Machine-learning estimates, not calculations

P6<sub>3</sub>/mmc V<sub>2</sub>GaC(0001) grown on I-42m Cu<sub>2</sub>ZnGeSe<sub>4</sub>(101) was studied in estimated r²SCAN+rVV10 (remark: this method failed a lab check: work of separation), where its ideal work of separation equals 3.4 J m-2.
P63/mmc Mg(0001) on R-3m NaN3(01-12) was studied in estimated r²SCAN+rVV10 (remark: this method failed a lab check: work of separation), where its ideal work of separation equals 0.4 J m-2.
P6<sub>2</sub>22 TaGe<sub>2</sub>(0001) grown on Pmmn Cu<sub>3</sub>Al(001) was studied in estimated r²SCAN+rVV10, where its ideal work of separation equals 3.1 J m-2.
P-4m2 Ga<sub>2</sub>AsP(112) [zincblende (110)] grown on Pnma YCrO<sub>3</sub>(001) was studied in estimated r²SCAN+rVV10, where its ideal work of separation equals 1.6 J m-2.
Within estimated r²SCAN+rVV10, Fd-3m YPt2(110) on Pm-3n Nb3Sn(110) is found to have an ideal work of separation of 5.3 J m-2.
Within estimated r²SCAN+rVV10, P2<sub>1</sub>/m Pt<sub>6</sub>Si<sub>5</sub>(001) grown on R-3m PdCoO<sub>2</sub>(01-12) is found to have an ideal work of separation of 2.8 J m-2.
P-6m2 MoP(10-11) grown on P6<sub>3</sub>/mmc Ho(10-10) was studied in estimated r²SCAN+rVV10, where its ideal work of separation equals 3.6 J m-2.
Ti-terminated Ti<sub>5</sub>Si<sub>3</sub>(10−11) with a Cu<sub>3</sub>Au(111) overlayer was studied in estimated r²SCAN+rVV10 (remark: this method has passed no lab check, and failed one on pairs that react), where its ideal work of separation equals 3.3 J m-2.
P63/mmc Re(10-10) on P42/mnm ZnF2(110) was studied in estimated r²SCAN+rVV10 (remark: this method failed a lab check: work of separation), where its ideal work of separation equals 1.2 J m-2.
Within estimated r²SCAN+rVV10, Pm-3m ZrRh<sub>3</sub>(110) grown on R-3m Ti<sub>5</sub>Al<sub>2</sub>C<sub>3</sub>(0001) is found to have an ideal work of separation of 5.3 J m-2.
Within estimated r²SCAN+rVV10, Pbcn Rh<sub>2</sub>S<sub>3</sub>(100) grown on Fm-3m PbF<sub>2</sub>(110) is found to have an ideal work of separation of 0.5 J m-2.
Within estimated r²SCAN+rVV10, Pnma TiB(001) on Fm-3m TiC(100) is found to have an ideal work of separation of 4.9 J m-2.
Cmcm ScSi(111) grown on P4/mmm CoPt(001) was studied in estimated r²SCAN+rVV10, where its ideal work of separation equals 4.4 J m-2.
Pm-3m MgAg(100) grown on Pnnm CaBr<sub>2</sub>(110) was studied in estimated r²SCAN+rVV10 (remark: this method failed a lab check: work of separation), where its ideal work of separation equals 0.3 J m-2.
P4/nmm LaOF(101) grown on P2<sub>1</sub>/m V<sub>2</sub>O<sub>5</sub>(001) was studied in estimated r²SCAN+rVV10, where its ideal work of separation equals 0.4 J m-2.
Ima2 Ba<sub>2</sub>In<sub>2</sub>O<sub>5</sub>(100) grown on Fm-3m GeTe(100) was studied in estimated r²SCAN+rVV10, where its ideal work of separation equals 1.8 J m-2.
Pm-3m Na<sub>3</sub>OCl(110) grown on P-3m1 SrMg<sub>2</sub>N<sub>2</sub>(0001) was studied in estimated r²SCAN+rVV10, where its ideal work of separation equals 0.7 J m-2.
Within estimated r²SCAN+rVV10, Fm-3m InTe(100) grown on Pm-3m CuAu<sub>3</sub>(100) is found to have an ideal work of separation of 1.5 J m-2.
Pm-3n W(100) grown on Fm-3m ErAs(100) was studied in estimated r²SCAN+rVV10, where its ideal work of separation equals 2.6 J m-2.
C2/c Pd<sub>5</sub>B<sub>2</sub>(100) grown on P6<sub>3</sub>/mmc MoS<sub>2</sub>(0001) was studied in estimated r²SCAN+rVV10 (remark: this method failed a lab check: work of separation), where its ideal work of separation equals 1.3 J m-2.
Within estimated r²SCAN+rVV10, Pm-3m LuMg(100) grown on P6<sub>3</sub>/mmc Dy(10-11) is found to have an ideal work of separation of 2.1 J m-2.
Within estimated r²SCAN+rVV10, Im-3m Ta(110) grown on Pnma SrZrO<sub>3</sub>(001) (remark: this method failed a lab check: work of separation) is found to have an ideal work of separation of 2.3 J m-2.
Within estimated r²SCAN+rVV10, P6<sub>3</sub>/mmc Ti<sub>3</sub>AlC<sub>2</sub>(0001) grown on P2<sub>1</sub>/c MoO<sub>2</sub>(010) is found to have an ideal work of separation of 3.9 J m-2.
Within estimated r²SCAN+rVV10, Pm-3m HfRu(100) on P-3m1 Nd2O3(0001) (remark: this method failed a lab check: work of separation) is found to have an ideal work of separation of 2 J m-2.